formula & space group & system & method & remark & transition level above valence band (0/-1) [eV] \\
\hline
GeTe & R3m & Cu on Ge's site & ML-r2SCAN+rVV10 with HSE06 band edges & further charges may be stable & 0.00 \\
MgHf2O5 & Cmcm & Li on Mg's site & ML-r2SCAN with HSE06 band edges & further charges may be stable & 1.44 \\
Cs2Te3 & Cmc21 & C on Te's site & ML-hybrid DFT (HSE06) & further charges may be stable & 1.27 \\
hexagonal Be$_4$SiN$_4$ & P6$_3$mc, no. 186 & P replacing Si (P$_{Si}$) & ML-hybrid DFT (HSE06) & further charges may be stable & 3.90 \\
tetragonal VYO$_4$ & I4$_1$/a, no. 88 & vanadium interstitial & ML-r2SCAN with HSE06 band edges & further charges may be stable & 3.72 \\
tetragonal ZnRb$_3$H$_5$ & I4/mcm, no. 140 & Rb vacancy (V$_{Rb}$) & ML-r2SCAN with HSE06 band edges & further charges may be stable & 1.11 \\
cubic ordered Mg$_{0.25}$Zn$_{0.75}$S & P$\bar{4}$3m, no. 215 & Li replacing Zn (Li$_{Zn}$) & ML-r2SCAN with HSE06 band edges & further charges may be stable & 0.51 \\
orthorhombic GaFrSiO$_4$ & Pna2$_1$, no. 33 & Ga vacancy (V$_{Ga}$) & ML-r2SCAN with HSE06 band edges & further charges may be stable & 2.22 \\
tetragonal Ga$_2$ZnSe$_4$ & I$\bar{4}$, no. 82 & Ga interstitial (Ga$_{i}$) & ML-r2SCAN+rVV10 with HSE06 band edges & further charges may be stable & 2.49 \\
Rb3Y2PuSe6 & C2/m & Be on Rb's site & ML-r2SCAN with HSE06 band edges & further charges may be stable & 2.22 \\
Ag$_2$HgTiTe$_2$Se$_2$ & #5 & V$_\text{Ag}$ defect & ML-hybrid DFT (HSE06) & further charges may be stable & 0.04 \\
orthorhombic AgTlTe & Pnma, no. 62 & Ag vacancy (V$_{Ag}$) & ML-hybrid DFT (HSE06) & further charges may be stable & 0.00 \\
Cd4SeS3 & Pmn21 & F on Se's site & ML-r2SCAN+rVV10 with HSE06 band edges & further charges may be stable & 1.96 \\
monoclinic ordered CuBSe$_{1.5}$S$_{0.5}$ & C2, no. 5 & Se vacancy (V$_{Se}$) & ML-hybrid DFT (HSE06) & further charges may be stable & 1.07 \\
monoclinic Sc$_2$USr$_3$P$_6$ & C2/m, no. 12 & antisite Sc on the P sublattice (Sc$_{P}$) & ML-DD-RSH-CAM & further charges may be stable & 0.94 \\
hexagonal SnCuLa$_3$Se$_7$ & P6$_3$, no. 173 & Al replacing Sn (Al$_{Sn}$) & ML-hybrid DFT (HSE06) & further charges may be stable & 0.12 \\
triclinic C$_7$H$_{14}$ClN$_{10}$NdO$_6$ & P$\bar{1}$, no. 2 & H vacancy (V$_{H}$) & ML-hybrid DFT (HSE06) & further charges may be stable; 4f levels left out & 1.88 \\
cubic Ge & Fd$\bar{3}$m, no. 227 & Ge interstitial (Ge$_{i}$) & ML-r2SCAN with HSE06 band edges & further charges may be stable & 0.80 \\
monoclinic ordered AgGaSe$_{0.5}$S$_{1.5}$ & C2, no. 5 & I replacing Se (I$_{Se}$) & ML-hybrid DFT (HSE06) & further charges may be stable & 2.03 \\
monoclinic NbScO$_4$ & P2/c, no. 13 & Nb vacancy (V$_{Nb}$) & ML-hybrid DFT (HSE06) & further charges may be stable & 2.17 \\
rhombohedral Sr$_2$MgB$_2$O$_6$ & R$\bar{3}$m, no. 166 & O vacancy (V$_{O}$) & ML-DD-RSH-CAM & further charges may be stable & 7.09 \\
monoclinic ordered Ca$_3$SbAs$_{0.5}$P$_{0.5}$ & P2$_1$/c, no. 14 & O replacing Sb (O$_{Sb}$) & ML-hybrid DFT (HSE06) & further charges may be stable & 1.65 \\
monoclinic FeN$_2$S$_2$ & C2/m, no. 12 & O replacing N (O$_{N}$) & ML-r2SCAN+rVV10 with HSE06 band edges & further charges may be stable & 1.17 \\
monoclinic AuAsO$_4$ & C2/c, no. 15 & C replacing As (C$_{As}$) & ML-DD-RSH-CAM & further charges may be stable & 2.88 \\
tetragonal BeMgSe$_2$ & I$\bar{4}$2d, no. 122 & Se interstitial (Se$_{i}$) & ML-r2SCAN+rVV10 with HSE06 band edges & further charges may be stable & 2.75 \\
orthorhombic SrBa$_2$H$_6$ & Pnma, no. 62 & H vacancy (V$_{H}$) & ML-hybrid DFT (HSE06) & further charges may be stable & 3.78 \\
BaCa2Si3O9 & P-1 & Sr on Ba's site & ML-DD-RSH-CAM & further charges may be stable & 7.57 \\
ZnGeAsP & I212121 & interstitial P & ML-hybrid DFT (HSE06) & further charges may be stable & 0.96 \\
Sn2O(CN2) & Pccn & Al on Sn's site & ML-r2SCAN with HSE06 band edges & further charges may be stable & 1.42 \\
rhombohedral MgCN$_2$ & R$\bar{3}$m, no. 166 & Ag replacing Mg (Ag$_{Mg}$) & ML-r2SCAN with HSE06 band edges & further charges may be stable & 1.85 \\
rhombohedral Hf$_4$K$_2$O$_9$ & R$\bar{3}$, no. 148 & As replacing Hf (As$_{Hf}$) & ML-r2SCAN with HSE06 band edges & further charges may be stable & 3.01 \\
rhombohedral ZrZnO$_3$ & R3c, no. 161 & Al replacing Zn (Al$_{Zn}$) & ML-r2SCAN with HSE06 band edges & further charges may be stable & 4.82 \\